{"formula": "ZnCr2O7 (zinc bichromate)", "sg": "P21", "case": "(001) face, from the bulk band edges", "xc": "ML-HSE06", "valence band maximum below the vacuum level [eV]": 9.76}
{"formula": "I41/amd YPO4(100) on Pnma LaYO3(001)", "xc": "ML-r2SCAN+rVV10 with HSE06 band edges", "hole barrier from YPO4 into LaYO3 [eV]": -1.42}